Neither calculated nor measured, every value below is a machine-learned model's estimate of what the named method would find. Some random noise has been added.

For the ZrIr2/Si(001) heterointerface hosting a single Sc interstitial (remark: an idealized interface), we find the surrogate r2SCAN segregation energy (dopant energy at the best interface site minus that inside the semiconductor) to be -1.6 eV.
If surrogate r2SCAN is used for a single Te atom replacing Si at the interface of Zr5Pb3 on Si(001) (remark: an idealized interface), the resulting segregation energy (negative when the best interface site is more stable than a site inside the semiconductor) is -2.0 eV.
Surrogate r2SCAN segregation energy (negative when the best interface site is more stable than a site inside the semiconductor) for substitutional Te on the Si site at the SiGe(001) face beneath a layer of AuAl2 (remark: an idealized interface): about -2.1 eV.
Surrogate r2SCAN puts the dopant segregation energy for Ga on the Ge sublattice at the junction of Ir and Ge(001) (remark: an idealized interface) at -0.68 eV.
For an extra Na atom between lattice sites in the interfacial region of HfGa2/Ge(001) (remark: an idealized interface), the dopant segregation energy (best interface site relative to the semiconductor interior, negative if the interface is preferred) expected from surrogate r2SCAN is -1.08 eV.
Applied to substitutional Bi on the Ge site at the LaCu2 (relaxed from COD 1524225)/Ge(110) interface (remark: an idealized interface), surrogate r2SCAN gives the solute segregation energy (energy with the dopant at its preferred interface site less that with it in the semiconductor) as -1.07 eV.
For an extra Sc atom between lattice sites at the buried interface of Ti-covered Si(110) (remark: an idealized interface), the surrogate r2SCAN segregation energy per atom (most stable interface position minus a position inside the semiconductor) is about -3.2 eV.
In surrogate r2SCAN, the segregation energy per atom (most stable interface position minus a position inside the semiconductor) associated with Mo at an interstitial site at the interface between RhGe (MnP type) and Si(001) (remark: an idealized interface) is -2.99 eV.
The surrogate r2SCAN data give the dopant segregation energy (best interface site relative to the semiconductor interior, negative if the interface is preferred) for the Ta interstitial at the interface between Au (fcc) and Si(111) (remark: an idealized interface) as -2.1 eV.
The short answer is that the surrogate r2SCAN interfacial segregation energy for IrSi on SiGe(001) with the O interstitial at the interface (remark: an idealized interface) is -0.9 eV.
Surrogate r2SCAN | interstitial B where Ga meets SiGe(001) (remark: an idealized interface) | segregation energy per dopant atom | -3.45 eV
The entry for one Al atom in an interstitial position at the interface that Ge(001) forms with Ca (remark: an idealized interface) records the surrogate r2SCAN minimum segregation energy (interface minus semiconductor interior, at the most favourable site) as -3.4 eV.
Note on one C atom in an interstitial position at the interface between YRh5 and Si(110) (remark: an idealized interface): segregation energy with surrogate r2SCAN is -2.6 eV.
In the case of the Ni interstitial at the plane of contact between BeAu and Si(111) (remark: an idealized interface), the minimum segregation energy (interface minus semiconductor interior, at the most favourable site) from surrogate r2SCAN is about -0.36 eV.
